Neural-network predictions for known or invented materials.

We ran ML-r²SCAN on monoclinic Sr₃OS₂ in Cc and found that its ε∞ (r2SCAN) is 3.99.